Estimates, from a fitted model

# ML-estimated bulk modulus [GPa]
orthorhombic Ti12Cr5Bi (Immm): 120
GdPd3Si0.105B0.245 (Pm-3m): 140
IrTi2S: 180
Cr2NiC: 220
Fe7P3: 170
HgS0.2Se0.8: 55
Ti2H: 120
Ti3Si0.6Ge0.4C2: 170
BaCsBr3: 18
LaIr4S12: 120
MgPdSO6: 66
Y2Pt2S7: 79
monoclinic LiVSe3 (C2/c): 31
In0.4Pb0.6: 38
VCO3: 130
Zn2W3N: 250